Q: What does ML-HSE06 give for 57.1SiO₂-25.7Y₂O₃-17.1La₂O₃ glass (mol%) (remark: a learned potential made the glass)?
A: The estimated band gap (tail states included) is 5.61 eV.

Q: What does ML-HSE06 give for amorphous Si64Ta36 oxynitride with 9% N (remark: a learned potential made the glass)?
A: The estimated band gap (tail states included) is 4.08 eV.

Q: What does ML-HSE06 give for Si₃₄As₆Te₆₀ glass (remark: a learned potential made the glass)?
A: The estimated band gap excluding tail states is 1.76 eV.

Q: What does ML-HSE06 give for Si₀.₅Al₀.₅O₀.₈₇₅N₀.₅₈₃ glass (remark: a learned potential made the glass)?
A: The estimated band gap (tail states included) is 4.32 eV.

Task: estimate the ML-HSE06 result for 49.4SiO₂-20.5Y₂O₃-30.1MgO glass (mol%) (remark: a learned potential made the glass).
Answer: estimated band gap (tail states included) 5.54 eV

Task: estimate the ML-HSE06 result for As₄₈Si₈Se₂₄S₂₀ glass (remark: a learned potential made the glass).
Answer: estimated band gap excluding tail states 2.25 eV

Q: What does ML-r2SCAN+D3 give for Ge₁₆As₂₀Te₆₄ glass (remark: a learned potential made the glass)?
A: The estimated band gap excluding tail states is 0.99 eV.

Task: estimate the ML-r2SCAN result for 85.1TeO₂-14.9Al₂O₃ glass (mol%) (remark: a learned potential made the glass).
Answer: estimated band gap (tail states included) 2.48 eV